Machine-learning estimates, not calculations

ML-r2SCAN+rVV10 gives LiGaO₂(100) (β-NaFeO2 type) with a Sb(0001) overlayer (remark: this method failed a lab check: a work of adhesion's change between two substrates) a work of separation of 0.73 J/m².
ML-r2SCAN+rVV10 gives Im-3m Na(100) on P63/mcm Zr5Ge3(10-10) a work of separation of 1.12 J/m².
ML-r2SCAN+rVV10 predicts that Pm-3m TiRu(110) on Pnma ScAlO3(001) (remark: this method failed a lab check: work of separation) has a work of separation of 2.59 J/m².
ML-r2SCAN+rVV10 predicts that a film of hexagonal Zr₅Si₃(101̄0) on hexagonal YB₂(101̄1) has a work of separation of 2.89 J/m².
ML-r2SCAN+rVV10 gives a film of cubic Al(100) on monoclinic Sr₂Ru₃O₁₀(101̄) a work of separation of 3.93 J/m².
ML-r2SCAN+rVV10 predicts that a film of orthorhombic BiVO₄(010) on rhombohedral ZnPtF₆(011̄2) has a work of separation of 0.76 J/m².
ML-r2SCAN+rVV10 gives a film of monoclinic As₂Te₃(001) on rhombohedral ZnPdF₆(0001) a work of separation of 0.8 J/m².
ML-r2SCAN+rVV10 predicts that a film of rhombohedral La₄Ti₃O₁₂(0001) on rhombohedral MgTiO₃(011̄2) has a work of separation of 1.31 J/m².
ML-r2SCAN+rVV10 predicts that Sr-terminated SrVO₃(001) (cubic perovskite type) with a Sc(0001) overlayer (remark: this method has passed no lab check, and failed one on pairs that react) has a work of separation of 1.98 J/m².
ML-r2SCAN+rVV10 gives a film of orthorhombic Ir₂Si(100) on cubic AlAs(110) (remark: this method failed a lab check: work of separation) a work of separation of 3.04 J/m².
ML-r2SCAN+rVV10 gives a film of cubic Au(110) on hexagonal NiAs(101̄1) a work of separation of 2.12 J/m².
ML-r2SCAN+rVV10 predicts that a film of hexagonal Lu(0001) on tetragonal Cu₂CdSnTe₄(101) (remark: this method failed a lab check: work of separation) has a work of separation of 2.57 J/m².